Predictions of a model fitted to DFT for real and hypothetical materials.

ML-r2SCAN meta-GGA run on AuCu₂Ga₅Mg (R3c, No. 161) finished: bare plasma frequency ω_pl = 6.1 eV
ML-r2SCAN meta-GGA run on Au₂Ir₂La (P4/nmm, No. 129) finished: bare plasma frequency ω_pl = 3.3 eV
ML-r2SCAN meta-GGA run on Al₃Fe₂Sr₂ (C2/m, No. 12) finished: bare plasma frequency ω_pl = 2.3 eV
ML-r2SCAN+rVV10 run on Fe₃La₁₆Rh₅Sb₈Te₁₈ (Imm2, No. 44) finished: bare plasma frequency ω_pl = 1.2 eV
ML-r2SCAN meta-GGA run on BaSr2Zn3 (P4/mmm) finished: bare plasma frequency ω_pl = 4.4 eV
ML-r2SCAN meta-GGA run on Cr₃SiW₂ (P6₃/mmc, No. 194) finished: bare plasma frequency ω_pl = 3.3 eV
ML-r2SCAN meta-GGA run on FeSn₃Ti₂ (P6₃/mmc, No. 194) finished: bare plasma frequency ω_pl = 2.2 eV
ML-r2SCAN meta-GGA run on Ti4GaC2 (I-4) finished: bare plasma frequency ω_pl = 2.7 eV
ML-r2SCAN meta-GGA run on AgBiLi₂Tb (P4/nmm, No. 129) finished: r2SCAN plasma frequency = 3.4 eV
ML-r2SCAN+rVV10 run on IrZn₂ (Pa3̄, No. 205) finished: bare plasma frequency ω_pl = 4.9 eV
ML-r2SCAN meta-GGA run on CaCo₅Rh (P4/mmm, No. 123) finished: bare plasma frequency ω_pl = 4.2 eV
ML-r2SCAN+rVV10 run on IrTe (I4/mcm, No. 140) finished: bare plasma frequency ω_pl = 3.8 eV